# ML estimates for materials that may not exist

Within ML-r2SCAN, Sr4SiO6 (P1) is found to have a predicted electronic band gap of 3.97 eV.
The (20-1) surface of K2UTe2O10 (C2/m) (from the bulk band edges) was studied in ML-HSE06, where its ionization energy equals 7.54 eV.
Cs₂TeCl₆(100) (Fm3̄m) covered by Ti₃Se₄(101̄0) (P6₃/m) was studied in ML-r²SCAN+rVV10 (remark: this method failed a lab check), where its separation work equals 0.58 J m-2.
(La₂O₃)₀.₇₉(P₂O₅)₀.₂₁ glass was studied in ML-r²SCAN+rVV10 (remark: a learned potential made the glass), where its modulus of elasticity in tension equals 73 GPa.
Y₈MnFe₄Sc₂GaO₂₄ (Cc) was studied in ML-HSE06, where its predicted electronic band gap equals 2.67 eV.
Ba₂GaSb₁₂Rh₁₈ (P6̄) was studied in ML-r2SCAN, where its predicted electronic band gap equals 0.00 eV.
Within ML-r²SCAN+rVV10, amorphous Ta93Pt7 oxynitride with 50% N (remark: a learned potential made the glass) is found to have a mass density of 8.98 g/cm3.
Within ML-PBEsol with spin–orbit coupling, low-temperature LaIr₂Si₂ is found to have a ρ(300 K) of 21.2 uOhm cm.
BaAgScSe₃ (P2₁/m) was studied in ML-r²SCAN+rVV10, where its hole mass equals 0.70 m₀.
Within ML-r²SCAN+rVV10 with HSE06 band edges, the CuPd(110)–YAlO₃(010) (orthorhombic perovskite type) interface is found to have a Schottky barrier to the conduction band of 4.40 eV.
Li₂MoSb (P4/mmm) was studied in ML-PBEsol, where its ρ(300 K) equals 19.0 uOhm cm.
Ni(PF₆)₂ (C2/m) was studied in ML-r²SCAN+U+rVV10, where its E_form equals -2.72 eV atom⁻¹.
amorphous Si82C18 oxynitride with 7% N was studied in ML-r²SCAN+rVV10 (remark: a learned potential made the glass), where its mass density equals 2.33 g/cm3.
Sr₄MnF₁₀ (I4/m) was studied in ML-r²SCAN+U, where its CBM effective mass equals 0.59 m₀.
Within ML-r²SCAN+rVV10, Tl3Bi2SbTe6 (C2/m) is found to have a predicted electronic band gap of 0.46 eV.
Within ML-r2SCAN, Zn₃Si₁₁N₁₂O₇ (Fmm2) is found to have a bulk modulus B_0 of 159 GPa.
Within ML-r2SCAN, Zr12Zn2Cu7Sn4 (Pmmm) is found to have an E_form of -0.31 eV atom⁻¹.
Ca₃MnIn₂ (P4/mmm) was studied in ML-r2SCAN, where its modulus of elasticity in shear equals 23.3 GPa.
Within ML-r²SCAN, quasi-harmonic to first order, Ti₄ZnC₃ (P4̄2m) is found to have a r²SCAN orientation-averaged coefficient of linear thermal expansion at 300 K of 6.8 ppm/°C.
La₂₀In₃SnS₁₆ (I4/m) was studied in ML-r2SCAN, where its bulk modulus B_0 equals 69 GPa.
Within ML-r²SCAN with HSE06 band edges, the AlGaSb₂(001)–La₄Rh₃ interface (remark: this method failed a lab check) is found to have a Schottky barrier to the conduction band of 0.10 eV.
Pnnm CuSe2(010) on R-3c PrAlO3(10-14) was studied in ML-r²SCAN+rVV10 with HSE06 band edges (remark: this method failed a lab check; 4f levels left out), where its Schottky barrier to the conduction band equals 2.83 eV.
Within ML-r²SCAN+rVV10, (SrO)₀.₄₃₅(HfO₂)₀.₃₈₈(La₂O₃)₀.₁₇₆ glass (remark: a learned potential made the glass) is found to have a per-atom formation energy of -3.55 eV atom⁻¹.
Within ML-r2SCAN, OGa₂As₂ (P2₁3) is found to have a static dielectric constant κ of 16.0.
Within ML-r²SCAN+U, Ba3BiFe2O9 (P-3m1) is found to have a Drude plasma frequency of 1.55 eV.
Within ML-r2SCAN, a (100)-oriented surface of Ca₂RuNi₂N₂ (Cmce) is found to have a surface energy σ of 1.31 J m-2.
Sr₁₂Sn₂Te₃P₄W₃ (C2/m) was studied in ML-r2SCAN, where its Drude plasma frequency equals 1.14 eV.
Within ML-r2SCAN, Co₄Ni₁₆OsGe₁₉ (I4) is found to have a predicted electronic band gap of 0.00 eV.
In₀.₂₅Al₀.₇₅P/Al₀.₅Ga₀.₅As, (001) orientation, at the in-plane lattice constant of GaAs was studied in ML-HSE06 with spin–orbit coupling (remark: this method failed a lab check), where its conduction-band offset (Al₀.₅Ga₀.₅As minus In₀.₂₅Al₀.₇₅P) equals 0.46 eV.
Within ML-r2SCAN, a (110)-oriented surface of Ni₃Ir (Pm3̄m) is found to have a work function Φ of 4.68 eV.
Within ML-r²SCAN and HSE06, La₃FeAlS₇ (P6₃) is found to have an electronic dielectric constant of 5.96.
Sb as a dilute alloying solute in Ag (Fm3̄m) was studied in ML-r2SCAN, where its enthalpy of dissolution of the solute from its elemental form equals 0.23 eV.